compound & symmetry & method & result \\
\hline
Ti$_2$TaWB$_4$ & Pmm2, No. 25 & ML-r²SCAN & plasma frequency 4.10 eV \\
La3V2In9 & Immm & ML-r²SCAN & plasma frequency 1.85 eV \\
Sr$_2$Co$_4$GaAs$_3$ & P-4m2, No. 115 & ML-r²SCAN & plasma frequency 2.20 eV \\
Ni$_2$Cu$_2$Zn$_7$ & Amm2, No. 38 & ML-r²SCAN & plasma frequency 6.37 eV \\
GaTiN & Cm, No. 8 & ML-r²SCAN & plasma frequency 4.20 eV \\
La$_2$ScRh$_4$Zn$_3$ & P-4m2, No. 115 & ML-r²SCAN & plasma frequency 3.13 eV \\
Ba$_4$Zn$_2$Ga$_2$CuSi & C2, No. 5 & ML-r²SCAN & plasma frequency 2.10 eV \\
Sc$_3$IrSi$_3$ & Pnma, No. 62 & ML-r²SCAN & plasma frequency 1.85 eV \\
Hf$_2$Ti$_3$Cu & P4mm, No. 99 & ML-r²SCAN & plasma energy in r2SCAN 3.08 eV \\
Y$_6$PtTl & P4/mmm, No. 123 & ML-r²SCAN & plasma frequency 2.25 eV \\
Mo$_{19}$Si$_5$B$_{16}$ & Pmm2, No. 25 & ML-r²SCAN & plasma frequency 3.91 eV \\
MnAg$_3$ & Pm-3m, No. 221 & ML-r²SCAN & plasma frequency 5.97 eV \\